Estimated by a model fitted to DFT

* cubic diamond (C), Na<sub>i</sub>–Co<sub>i</sub> complex: estimated HSE association energy for Co<sub>i</sub><sup>+</sup> + Na<sub>i</sub><sup>+</sup> → (Co<sub>i</sub>-Na<sub>i</sub>)<sup>2+</sup> (> 0 is attractive) -0.89 eV